# Learned estimates of DFT results for real and hypothetical materials

When In0.5Ga0.5As0.3125P0.6875/In0.6875Al0.125Ga0.1875As on GaAs(001) is calculated with ML-HSE06 + spin-orbit coupling, the estimated band gap of In0.5Ga0.5As0.3125P0.6875 is 1.52 eV.
We ran ML-r2SCAN shifted to the HSE06 gap on Cu7Sn(BO3)6 (No. 155) and found that its direct contribution to the absorption coefficient at 589 nm is 0.0 per μm.